Estimates, from a fitted model

# ML-estimated static dielectric constant; ML-estimated formation enthalpy [eV/atom]; ML-estimated Debye temperature [kelvins]
Ba0.93Sr0.07MnS3 14.9 -1.46 263
CdCa2H4F10 7.5 -2.72 333
Cd2BaAs2O8 11.8 -1.90 312
YSrKSi2O7 9.4 -3.34 476
Ca0.85Sr0.15MnO3 37.6 -2.58 623
Y2MnNiS6 17.7 -1.52 317
Ta2MgSr3O9 27.4 -3.34 453
BrCl5 (Cmc2_1) 3.65 -0.13 140
Ba2Ho0.85Dy0.15NbCe0.018O6.036 40.3 -3.44 434
ZrSi2TiCd2O10 20.2 -2.82 491
SmCr0.77Bi0.23O3 27.7 -2.99 461
Bi0.71Y0.29VO4 (I4_1/amd) 30.8 -2.29 338
Cu2Ti2Nd2Mg2O11 22.7 -2.91 509
Fe4In3KO11 15.7 -1.83 465
SrIBr 8.9 -2.24 156
GaNaSe2 11.9 -1.02 207